Machine-learning estimates, not calculations

We ran ML-estimated r²SCAN+rVV10 on a 1T'-MoTe2 (001)/YB2 (11-20) stack and found that its work of separation is 1.1 J/m2.
When a ZrTe (11-20)/NbP (101) stack is calculated with ML-estimated r²SCAN+rVV10, the work of separation is 2.2 J/m2.
We ran ML-estimated r²SCAN+rVV10 on Fm-3m Co2MnGa(110) on Fm-3m ScAs(100) and found that its work of separation is 2.3 J/m2.
We ran ML-estimated r²SCAN+rVV10 on a Mo2N (001)/PtSi (100) stack and found that its work of separation is 3.2 J/m2.
We ran ML-estimated r²SCAN+rVV10 on a Si (110)/LiRhO2 (0001) stack and found that its work of separation is 0.6 J/m2.
When a Ru (0001)/TiO2 (101) [P4_2/mnm] stack is calculated with ML-estimated r²SCAN+rVV10 (remark: this method failed a lab check: work of separation), the work of separation is 1.8 J/m2.
When a Ru (10-10)/SrWO4 (101) stack is calculated with ML-estimated r²SCAN+rVV10 (remark: this method failed a lab check: work of separation), the work of separation is 0.9 J/m2.
We ran ML-estimated r²SCAN+rVV10 on an IrGe4 (0001)/LaRu2 (111) stack and found that its work of separation is 2.9 J/m2.